Ga$_{0.1875}$Al$_{0.8125}$P/Ge$_{0.1875}$Si$_{0.8125}$ grown on InP(001) / ML-HSE06 + spin-orbit coupling (remark: this method failed a lab check) / electron barrier from the first layer into the second -0.32 eV
In$_{0.8125}$Ga$_{0.1875}$As$_{0.3125}$P$_{0.6875}$/In$_{0.6875}$Al$_{0.3125}$As$_{0.125}$P$_{0.875}$ grown on InP(001) / ML-HSE06 + spin-orbit coupling (remark: this method failed a lab check) / electron barrier from the first layer into the second 0.47 eV
Ga$_{0.8125}$In$_{0.1875}$P/Ga$_{0.5}$In$_{0.5}$As grown on GaAs(001) / ML-HSE06 + spin-orbit coupling (remark: this method failed a lab check) / electron barrier from the first layer into the second -0.56 eV
GaP$_{0.0625}$As$_{0.9375}$/Al$_{0.125}$In$_{0.875}$P grown on GaAs(001) / ML-HSE06 + spin-orbit coupling (remark: this method failed a lab check) / electron barrier from the first layer into the second 0.00 eV
In$_{0.5}$Ga$_{0.5}$As$_{0.0625}$Sb$_{0.9375}$/ZnTe$_{0.1875}$Se$_{0.8125}$ grown on In$_{0.25}$Al$_{0.75}$Sb(001) / ML-HSE06 + spin-orbit coupling (remark: this method failed a lab check) / electron barrier from the first layer into the second 0.00 eV
Al$_{0.75}$In$_{0.25}$Sb/GaSb$_{0.8125}$As$_{0.1875}$ grown on GaAs(001) / ML-HSE06 + spin-orbit coupling (remark: this method failed a lab check) / electron barrier from the first layer into the second 0.28 eV
InAs/In$_{0.1875}$Al$_{0.8125}$As$_{0.875}$Sb$_{0.125}$ grown on AlSb(001) / ML-HSE06 + spin-orbit coupling (remark: this method failed a lab check) / electron barrier from the first layer into the second 0.95 eV
In0.75Ga0.25As0.8125P0.1875/GaP on In0.75Al0.25As0.1875P0.8125(001) / ML-HSE06 + spin-orbit coupling (remark: this method failed a lab check) / electron barrier from the first layer into the second 0.40 eV
Ga$_{0.5625}$In$_{0.4375}$As/AlP$_{0.3125}$As$_{0.6875}$ grown on In$_{0.5}$Ga$_{0.5}$As(001) / ML-HSE06 + spin-orbit coupling (remark: this method failed a lab check) / electron barrier from the first layer into the second 0.43 eV
Ge$_{0.25}$Si$_{0.75}$/Si grown on GaAs(110) / ML-HSE06 + spin-orbit coupling (remark: this method failed a lab check) / electron barrier from the first layer into the second -0.14 eV
Sn$_{0.0625}$Ge$_{0.9375}$/InP$_{0.875}$As$_{0.125}$ grown on Ge(110) / ML-HSE06 + spin-orbit coupling (remark: this method failed a lab check) / electron barrier from the first layer into the second -0.02 eV
Ga$_{0.875}$In$_{0.125}$N/Al$_{0.6875}$In$_{0.3125}$N grown on AlN(0001) / ML-HSE06 + spin-orbit coupling (remark: this method failed a lab check) / electron barrier from the first layer into the second 0.09 eV
Ga$_{0.125}$In$_{0.875}$P/GaP$_{0.125}$As$_{0.875}$ grown on In$_{0.375}$Ga$_{0.625}$Sb(001) / ML-HSE06 + spin-orbit coupling (remark: this method failed a lab check) / electron barrier from the first layer into the second -0.25 eV
In$_{0.0625}$Al$_{0.3125}$Ga$_{0.625}$As$_{0.25}$P$_{0.75}$/GaAs grown on In$_{0.4375}$Ga$_{0.5625}$P(001) / ML-HSE06 + spin-orbit coupling (remark: this method failed a lab check) / electron barrier from the first layer into the second -0.11 eV
GaP/Al0.1875Ga0.8125P0.875Sb0.125 on AlAs0.125P0.875(001) / ML-HSE06 + spin-orbit coupling (remark: this method failed a lab check) / electron barrier from the first layer into the second -0.05 eV
Zn$_{0.4375}$Cd$_{0.1875}$Mg$_{0.375}$Se$_{0.5625}$Te$_{0.4375}$/Zn$_{0.0625}$Cd$_{0.5625}$Mg$_{0.375}$Se grown on Zn$_{0.625}$Cd$_{0.375}$Se(001) / ML-HSE06 + spin-orbit coupling (remark: this method failed a lab check) / electron barrier from the first layer into the second -0.55 eV
In$_{0.5}$Ga$_{0.5}$As$_{0.625}$Sb$_{0.375}$/Al$_{0.9375}$In$_{0.0625}$Sb grown on InAs$_{0.75}$Sb$_{0.25}$(001) / ML-HSE06 + spin-orbit coupling (remark: this method failed a lab check) / electron barrier from the first layer into the second 1.21 eV
Ga$_{0.625}$In$_{0.375}$As/In$_{0.375}$Al$_{0.625}$As$_{0.9375}$Sb$_{0.0625}$ grown on InP(001) / ML-HSE06 + spin-orbit coupling (remark: this method failed a lab check) / electron barrier from the first layer into the second 0.64 eV
AlAs/InP$_{0.8125}$As$_{0.1875}$ grown on AlP$_{0.4375}$Sb$_{0.5625}$(001) / ML-HSE06 + spin-orbit coupling (remark: this method failed a lab check) / electron barrier from the first layer into the second -0.40 eV
AlP$_{0.9375}$As$_{0.0625}$/In$_{0.0625}$Al$_{0.9375}$As$_{0.9375}$P$_{0.0625}$ grown on AlP(001) / ML-HSE06 + spin-orbit coupling (remark: this method failed a lab check) / electron barrier from the first layer into the second 0.11 eV
In$_{0.625}$Al$_{0.375}$As$_{0.75}$Sb$_{0.25}$/Al$_{0.875}$Ga$_{0.125}$As$_{0.0625}$Sb$_{0.9375}$ grown on InP(001) / ML-HSE06 + spin-orbit coupling (remark: this method failed a lab check) / electron barrier from the first layer into the second 0.50 eV
AlSb/Al$_{0.5}$Ga$_{0.5}$As$_{0.375}$Sb$_{0.625}$ grown on InAs(110) / ML-HSE06 + spin-orbit coupling (remark: this method failed a lab check) / electron barrier from the first layer into the second -0.35 eV
Ga$_{0.375}$In$_{0.625}$As/GaAs$_{0.125}$P$_{0.5625}$Sb$_{0.3125}$ grown on GaSb(001) / ML-HSE06 + spin-orbit coupling (remark: this method failed a lab check) / electron barrier from the first layer into the second 0.50 eV
In0.125Al0.875As/Al0.5Ga0.5As on Al0.25Ga0.75As(001) / ML-HSE06 + spin-orbit coupling (remark: this method failed a lab check) / electron barrier from the first layer into the second 0.23 eV